largely disordered Tl on top of a-Al2O3 | ML-r²SCAN (remark: a learned potential made the glass) | rigid work of separation 0.32 J m-2
Cr3Au on top of a-HfO2, with 2 O/nm² at the interface | ML-r²SCAN (remark: a learned potential made the glass) | rigid work of separation 2.52 J m-2
crystalline Co3YN4 on amorphous ZrO2 | ML-r²SCAN (remark: a learned potential made the glass) | rigid work of separation 2.24 J m-2
BiRu on top of a-Al2O3 | ML-r²SCAN (remark: a learned potential made the glass) | rigid work of separation 0.12 J m-2